Surrogate-model predictions

MnIr (110) (P4/mmm)/RbHoS₂ (101̄4) (R3̄m) junction / ML-estimated r2SCAN+rVV10 (remark: this method failed a lab check: work of separation) / W_sep 1.59 J/m^2
TaNi₂ (110) (I4/mmm)/OsP₂ (010) (Pnnm) junction / ML-estimated r2SCAN+rVV10 (remark: this method failed a lab check: work of separation) / W_sep 3.8 J/m^2
Ti (0001) (P6₃/mmc)/NdSF (001) (P4/nmm) junction / ML-estimated r2SCAN+rVV10 (remark: this method failed a lab check: work of separation) / W_sep 2.47 J/m^2
Fm-3m Ni(111) on Pm-3m ZrIr3(100) / ML-estimated r2SCAN+rVV10 / W_sep 4.79 J/m^2
CrB₄ (101) (Pnnm)/Al (110) (Fm3̄m) junction / ML-estimated r2SCAN+rVV10 / W_sep 2.37 J/m^2
TiN(001) on NbSi2(0001) (C40 structure) / ML-estimated r2SCAN+rVV10 (remark: this method has passed no lab check, and failed one on pairs that react) / W_sep 2.25 J/m^2
YSi₂ (001) (I4₁/amd)/AlInAs₂ (100) (P4̄m2) [zincblende (110)] junction / ML-estimated r2SCAN+rVV10 (remark: this method failed a lab check: work of separation) / W_sep 1.07 J/m^2
P63/mmc MoSe2(0001) on R-3m RbLuS2(0001) / ML-estimated r2SCAN+rVV10 / W_sep 0.26 J/m^2